amorphous Si53Y25Ta22 oxynitride with 23% N was studied in ML-r²SCAN (remark: a learned potential made the glass), where its predicted bandgap energy with band tails included equals 3.0 eV.
non-crystalline Si–As–Se (5 at.% Si, 13 at.% As and 82 at.% Se) was studied in ML-r2SCAN+D3 (remark: a learned potential made the glass), where its formation energy equals 0.0 eV atom⁻¹.